Output of a DFT surrogate for real and hypothetical materials

When HgCd2Se2Te (Cmc21) is calculated with ML-HSEsol, the formation energy from the elements is -0.5 eV per atom.